A fitted model's guesses.

| formula | symmetry | case | functional | remark | result |
|---|---|---|---|---|---|
| amorphous Al0.68Si0.22Y0.08La0.02O1.61 | - | - | an ML model of a learned potential | - | density 3.07 g/cc |
| Bi3As5O12(1-10) surface | P1, No. 1 | - | ML-r2SCAN | - | IP 5.59 eV |
| KNa3Ga4Te8 | P422 | (110) surface | ML-r2SCAN+rVV10 | - | IP 3.93 eV |
| Al4B2Te6O27 | C2 | - | ML-r2SCAN | - | K0 129 GPa |
| amorphous B23Fe69Y8 | - | - | ML-r2SCAN | a learned potential made the glass | formation energy E_f 0.01 eV per atom |
| Mg3Nb on amorphous ZrO2 | - | - | ML-r2SCAN | a learned potential made the glass; this method failed a lab check | gate electrode EWF 3.53 eV |
| Np2NiK3O9 | P3m1, No. 156 | for T = 300 K | ML-r2SCAN+U | - | isotopically pure κph 2.78 W/m·K |
| YCoSn2 | Pbca | - | ML-PBEsol | - | bulk resistivity at room temperature 79 μΩ cm |